formula & symmetry & case & theory & remark & transition level above valence band (0/-1) [eV] \\
\hline
ScPdSb & F$\bar{4}$3m & O on the Sb site (O$_\text{Sb}$) & ML-r2SCAN with HSE06 band edges & further charges may be stable & 0.09 \\
Ir2As24C & P-4n2 & C vacancy & ML-r2SCAN with HSE06 band edges & further charges may be stable & 0.49 \\
CaHgTe$_2$ & Pmc2$_1$ & Li on the Ca site (Li$_\text{Ca}$) & ML-r2SCAN+rVV10 with HSE06 band edges & further charges may be stable & 0.17 \\
chalcopyrite MgSnP$_2$ & - & Sn-on-P antisite (Sn$_\text{P}$) & ML-DD-RSH-CAM & further charges may be stable & 1.37 \\
La$_2$NiPtO$_6$ & P2$_1$/c & Pt-on-La antisite (Pt$_\text{La}$) & ML-HSE & further charges may be stable & 1.23 \\
KLu$_2$CuS$_4$ & Cmcm & Cu vacancy defect (Vac$_\text{Cu}$) & ML-HSE & further charges may be stable & 0.06 \\
CaSiN2 & Pbca & B on N's site & ML-r2SCAN with HSE06 band edges & further charges may be stable & 2.25 \\
SrY$_2$Si$_3$O$_{10}$ & P$\bar{1}$ & Tc on the Y site (Tc$_\text{Y}$) & ML-HSE & further charges may be stable & 4.73 \\
Mg$_4$Nb$_2$O$_9$ & P$\bar{3}$c1 & Cr on the Mg site (Cr$_\text{Mg}$) & ML-r2SCAN with HSE06 band edges & further charges may be stable & 4.71 \\
Sr$_2$Si$_3$O$_8$ & P2$_1$/c & Al on the Si site (Al$_\text{Si}$) & ML-r2SCAN with HSE06 band edges & further charges may be stable & 1.45 \\
MoOCl$_4$ & P$\bar{1}$ & O self-interstitial (O$_\text{i}$) & ML-HSE & further charges may be stable & 2.25 \\
SrNb$_2$O$_4$ & Pbcm & Al on the O site (Al$_\text{O}$) & ML-HSE & further charges may be stable & 0.51 \\